Within ML-r²SCAN, the (10-10) surface of Ir2H3 (R-3c) is found to have a surface formation energy of 0.73 J m⁻². The (010) surface of Dy3InSb2 (Immm) was studied in ML-r2SCAN+rVV10, where its surface formation energy equals 0.85 J m⁻². Within ML-r2SCAN+U, the (01-12) surface of SrTi2Be7Al2O12 (R3) is found to have a surface formation energy of 1.43 J m⁻². The (310) surface of Mo3Y2 (P4/mbm) was studied in ML-r²SCAN, where its surface formation energy equals 1.66 J m⁻². Within ML-r²SCAN, the (31-2) surface of Cd2SnGeSb3P (C2/m) is found to have a surface formation energy of 0.44 J m⁻². The (201) surface of SrBeAl6Se11 (C2/m) was studied in ML-r²SCAN, where its surface formation energy equals 0.37 J m⁻². Within ML-r²SCAN, the (-111) surface of Pb2VO2F5 (P-1) is found to have a surface formation energy of 0.25 J m⁻². The (110) surface of Sr2GaTaO6 (I4/m) was studied in ML-r2SCAN+rVV10, where its surface formation energy equals 1.56 J m⁻². The (001) surface of ordered Ti2S0.5Se2.5 (C2/m) was studied in ML-r²SCAN, where its surface formation energy equals 0.40 J m⁻². Within ML-r2SCAN+rVV10, the (11-26) surface of Mg3Zn2Cd6Hg4Se15 (R-3) is found to have a surface formation energy of 0.51 J m⁻². The (130) surface of Sc2Co2Si (Immm) was studied in ML-GGA-PBEsol, where its surface formation energy equals 1.81 J m⁻². The (10-2) surface of Zr5S4 (P21/c) was studied in ML-r²SCAN, where its surface formation energy equals 0.96 J m⁻². The (101) surface of CuHg2SbSe4 (I-42m) was studied in ML-r²SCAN, where its surface formation energy equals 0.17 J m⁻². Within ML-r²SCAN, the (310) surface of CaZn12Cd3Te16 (I-43m) is found to have a surface formation energy of 0.40 J m⁻². The (10-10) surface of H (P63/mmc) was studied in ML-r²SCAN, where its surface formation energy equals 0.54 J m⁻². Within ML-r²SCAN, the (021) surface of ZrNiGe (Cmcm) is found to have a surface formation energy of 1.94 J m⁻². Within ML-r²SCAN, the (101) surface of Sc5S3 (Pnma) is found to have a surface formation energy of 1.03 J m⁻². The (001) surface of Na2RuSe3 (C2/m) was studied in ML-r²SCAN, where its surface formation energy equals 0.43 J m⁻². The (100) surface of La8AlP7O32 (P1) was studied in ML-r²SCAN, where its surface formation energy equals 0.67 J m⁻². The (1-10) surface of LuBi3Cu4Hf8O32 (P-1) was studied in ML-r²SCAN, where its surface formation energy equals 1.05 J m⁻². The (001) surface of Rb4P2S6·4H2O (P21/c) was studied in ML-r²SCAN, where its surface formation energy equals 0.20 J m⁻². The (212) surface of TaHf (P4/nmm) was studied in ML-r²SCAN, where its surface formation energy equals 2.18 J m⁻². The (20-21) surface of Nb2V3Si (P63/mmc) was studied in ML-r²SCAN, where its surface formation energy equals 2.66 J m⁻². The (023) surface of KTbMgSe3 (Cmcm) was studied in ML-r2SCAN+rVV10, where its surface formation energy equals 0.51 J m⁻².